Estimates for ideal, clean interfaces

With surrogate r2SCAN+rVV10, we obtain for tungsten disulfide (0001) with a titanium digermanide (010) overlayer (remark: this method failed a lab check: work of separation) an ideal work of separation of 0.3 J/m².
With surrogate r2SCAN+rVV10, we obtain for dysprosium dihydride (110) with a tungsten carbide (10-11) overlayer an ideal work of separation of 2.7 J/m².